- Co2NiGaN (P4/mmm, no. 123): ML-r2SCAN meta-GGA Drude plasma frequency 2.71 eV
- BaZnSiS4 (Ama2, no. 40), (100) surface: ML-r2SCAN+U+rVV10 IP 5.60 eV
- Ba2SbO2SBr (P21/m, no. 11), evaluated at temperature T = 300 K: ML-r2SCAN meta-GGA lattice thermal conductivity without isotope scattering 1.36 W/(m K)
- FeCuF5 (C2/c, no. 15): ML-r2SCAN+U, with HSE06's ε∞ low-frequency dielectric constant 7.4
- melt-quenched amorphous 76.2Ta2O5-14.3Sc2O3-9.5BaO (mol%): ML-r2SCAN+rVV10 (remark: a learned potential made the glass) per-atom formation energy -3.16 eV per atom
- gadolinium niobate (Pbcn, no. 60): ML-DFT (PBEsol) (remark: without LO-TO splitting) highest Γ-point phonon frequency 815 cm-1
- K2Cr2US6 (C2/m, no. 12), interstitial H atom (H_i), growth conditions most conducive to defect formation: ML-r2SCAN+rVV10 with HSE06 band edges (remark: further charges may be stable) E_form (E_F at midgap) 1.33 eV
- Immm Nb3B4(001) on R-3 CrGeTe3(0001): ML-r2SCAN+rVV10 with HSE06 band edges (remark: this method failed a lab check) barrier height Φ_Bn 0.23 eV
- film of YZn12 on SiGe (110): ML-r2SCAN with HSE06 band edges (remark: this method failed a lab check) barrier height Φ_Bn 0.66 eV
- La2Hf2N3 (C2/m), N migration by the interstitial mechanism, path: the easiest: ML-r2SCAN on a learned potential's paths migration energy barrier 1.01 eV
- TaNi2Ga on AlGaN2(0001): ML-r2SCAN with HSE06 band edges (remark: this method failed a lab check) barrier height Φ_Bn 1.33 eV
- TiCN2 (R-3m, no. 166): ML-r2SCAN meta-GGA (remark: without LO-TO splitting) highest Γ-point phonon frequency 1774 cm-1
- BeSi5As2 (Immm, no. 71): ML-HSE06 hybrid DFT heat of formation -0.03 eV per atom
- Ag2HgSiS4 (I-42m), (001) surface, from the bulk band edges: ML-HSE06 hybrid DFT IP 5.60 eV
- KSrGdH6 (P-1, no. 2): ML-r2SCAN meta-GGA electron band mass 1.62 m₀
- melt-quenched amorphous Si57N16Zr15Al12 (density 2.835 g/cm³): ML-r2SCAN meta-GGA (remark: a learned potential made the glass) low-frequency dielectric constant 18.8
- HoTe (100)/cubic LaAlO3 (110) junction: ML-r2SCAN+rVV10 (remark: this method failed a lab check) W_sep 1.00 J/m^2
- Nb2Co2Pd (P4/mbm, no. 127): ML-r2SCAN meta-GGA compression modulus 210 GPa
- Mg6ZrO8 (Fm-3m), neutral O vacancy, O-rich: ML-r2SCAN meta-GGA E_f 7.11 eV
- Cu17Zn12 (I-43m, no. 217), (411) surface: ML-r2SCAN meta-GGA surface energy σ 1.48 J/m^2
- amorphous Sb24Ge18Se58: ML-r2SCAN+rVV10 (remark: a learned potential made the glass) mass density ρ_m 4.88 g/cm3
- InTiWN2 (C2/m, no. 12): ML-r2SCAN meta-GGA predicted electronic band gap 0.00 eV
- monolayer BiOI on Ni(111): ML-r2SCAN+rVV10 W_ad (unrelaxed) 0.68 J/m^2
- Hf4CuSi4 on N-terminated diamond(001): ML-r2SCAN with HSE06 band edges (remark: this method failed a lab check) barrier height Φ_Bn 3.32 eV
- AlxGa1−xAs (x = 0.6875)/In0.125Al0.75Ga0.125P0.8125Sb0.1875, (110) orientation, at the in-plane lattice constant of GaAs: ML-HSE06 + SOC (remark: this method failed a lab check) valence-band offset (Al0.6875Ga0.3125As minus In0.125Al0.75Ga0.125P0.8125Sb0.1875) 0.02 eV
- Ca4MnTiO8 (P-1, no. 2): ML-r2SCAN+U hole effective mass 4.6 m₀
- amorphous Si82Zr18 oxynitride with 64% N: ML-r2SCAN+rVV10 (remark: a learned potential made the glass) per-atom formation energy -1.79 eV per atom
- Pt (111) on a TaC (001) substrate: ML-r2SCAN+rVV10 (remark: this method failed a lab check) W_sep 3.51 J/m^2
- CoZn2 (I4/mmm, no. 139): ML-r2SCAN meta-GGA compression modulus 122 GPa
- β-In0.25Ga1.75O3/β-Al1.5Ga0.5O3 on β-Ga2O3(001): an ML model of a dielectric-dependent hybrid + SOC (remark: this method failed a lab check) valence-band offset (β-In0.25Ga1.75O3 minus β-Al1.5Ga0.5O3) 0.28 eV
- Cd3P15Au2O40 (Pnma, no. 62): ML-HSE06 hybrid DFT predicted electronic band gap 1.88 eV
- Ca11Al14O32 (C2, no. 5), Fe atom occupying an Al lattice site (Fe_Al): ML-r2SCAN with HSE06 band edges (remark: further charges may be stable) (+1/0) CTL above the VBM 1.16 eV